Compound, Symmetry, Functional, Highest plasma frequency ωp in any direction [eV]
tetragonal ZnNb2Mg, "P4/mmm, tetragonal", ML-r2SCAN meta-GGA, 5.14
monoclinic Au4Sr3P2, "C2/m, monoclinic", ML-r2SCAN meta-GGA, 4.74
monoclinic IrSr2P, "P21/m, monoclinic", ML-r2SCAN meta-GGA, 2.55
orthorhombic Ir2AgLa5, "Cmcm, orthorhombic", ML-r2SCAN meta-GGA, 2.46
rhombohedral Rh2IrSc4, "R-3m, rhombohedral", ML-r2SCAN meta-GGA, 3.65
tetragonal Au12Sn2Ti3Sr6, "P4mm, tetragonal", ML-r2SCAN meta-GGA, 3.40
orthorhombic GeAl5Ga2, "Immm, orthorhombic", ML-r2SCAN meta-GGA, 9.33
hexagonal GaInV4N2, "P-6m2, hexagonal", ML-r2SCAN meta-GGA, 3.08
monoclinic AlCr2Ti2, "C2/m, monoclinic", ML-r2SCAN meta-GGA, 2.42
hexagonal Pt6Ni9Zn5Nb6Hf4, "P63/mmc, hexagonal", ML-r2SCAN meta-GGA, 2.55
Mg2InGa4, I4/mmm, ML-r2SCAN meta-GGA, 6.23
tetragonal Ga2SnIr2, "P4/mbm, tetragonal", ML-r2SCAN meta-GGA, 5.28
tetragonal Sn2Cu6Ba, "P4/mmm, tetragonal", ML-r2SCAN meta-GGA, 5.20
LaCoAs6, P4/mmm, ML-r2SCAN meta-GGA, 3.57
hexagonal In3TiY2, "P63/mmc, hexagonal", ML-r2SCAN meta-GGA, 2.30
tetragonal Au2YCa, "P4/mmm, tetragonal", ML-r2SCAN meta-GGA, 5.97